ML estimates (not simulated directly):

[ML-HSE06 hybrid DFT] 85.1SiO2–10.5Sc2O3–4.4TiO2 glass (mol%) (remark: a learned potential made the glass): estimated energy gap including band tails = 5.2 eV
[ML-HSE06 hybrid DFT] Sr0.56Si0.37Sc0.07O0.887N0.345 glass (remark: a learned potential made the glass): estimated energy gap including band tails = 3.4 eV
[ML-r2SCAN+D3] As67S33 glass (remark: a learned potential made the glass): estimated band gap excluding tail states = 1.6 eV
[ML-r2SCAN meta-GGA] Mg0.61Si0.39O0.977N0.275 glass (remark: a learned potential made the glass): estimated energy gap including band tails = 3.2 eV
[ML-HSE06 hybrid DFT] amorphous Mg71Si23Sc6 oxide (remark: a learned potential made the glass): estimated energy gap including band tails = 5.0 eV
[ML-HSE06 hybrid DFT] 57Al2O3–27La2O3–16Ta2O5 glass (mol%) (remark: a learned potential made the glass): estimated energy gap including band tails = 5.3 eV
[ML-r2SCAN meta-GGA] 88.2SiO2–7.5Al2O3–4.3TiO2 glass (mol%) (remark: a learned potential made the glass): estimated energy gap including band tails = 3.7 eV
[ML-HSE06 hybrid DFT] amorphous Si22Te69Se9 (remark: a learned potential made the glass): estimated band gap excluding tail states = 1.6 eV
[ML-HSE06 hybrid DFT] Bi0.6Ga0.33Sr0.07O0.994N0.314 glass (remark: a learned potential made the glass): estimated energy gap including band tails = 2.6 eV
[ML-HSE06 hybrid DFT] amorphous Si95Sc5 oxide (remark: a learned potential made the glass): estimated energy gap including band tails = 6.3 eV
[ML-r2SCAN meta-GGA] amorphous Si52Al30Y18 oxide (remark: a learned potential made the glass): estimated energy gap including band tails = 4.6 eV
[ML-HSE06 hybrid DFT] 85.1SiO2–10.3La2O3–4.6Ta2O5 glass (mol%) (remark: a learned potential made the glass): estimated energy gap including band tails = 5.6 eV
[ML-HSE06 hybrid DFT] amorphous As19Si17Ga10Te31S23 (remark: a learned potential made the glass): estimated band gap excluding tail states = 1.9 eV
[ML-r2SCAN+D3] amorphous Ge20Sb12Si12Se56 (remark: a learned potential made the glass): estimated band gap excluding tail states = 1.7 eV
[ML-r2SCAN+D3] Ge30Ga14S56 glass (remark: a learned potential made the glass): estimated band gap excluding tail states = 2.0 eV
[ML-HSE06 hybrid DFT] 47.6Al2O3–42.9Ta2O5–9.5SiO2 glass (mol%) (remark: a learned potential made the glass): estimated energy gap including band tails = 4.9 eV
[ML-HSE06 hybrid DFT] amorphous Al86La14 oxide (remark: a learned potential made the glass): estimated energy gap including band tails = 5.3 eV
[ML-HSE06 hybrid DFT] amorphous Si74Ti26 oxynitride with 40% N (remark: a learned potential made the glass): estimated energy gap including band tails = 3.0 eV
[ML-r2SCAN+D3] Ge23Si15Se56S6 glass (remark: a learned potential made the glass): estimated band gap excluding tail states = 1.9 eV
[ML-HSE06 hybrid DFT] Al₀.₆₁Ga₀.₂₈Y₀.₁₁OxNy glass (N/(N+O) = 0.05) (remark: a learned potential made the glass): estimated energy gap including band tails = 4.4 eV
[ML-r2SCAN+D3] As30Ga23Se47 glass (remark: a learned potential made the glass): estimated band gap excluding tail states = 1.7 eV
[ML-r2SCAN meta-GGA] amorphous La59Si37Y4 oxide (remark: a learned potential made the glass): estimated energy gap including band tails = 4.4 eV
[ML-HSE06 hybrid DFT] amorphous S53Mg47 oxide (remark: a learned potential made the glass): estimated energy gap including band tails = 5.5 eV
[ML-HSE06 hybrid DFT] As45Ge10S45 glass (remark: a learned potential made the glass): estimated band gap excluding tail states = 2.4 eV